Ir4CuZn3Sr5 (I4/mmm) was studied in ML-r2SCAN meta-GGA, where its reflectance (550 nm) equals 47.4 %.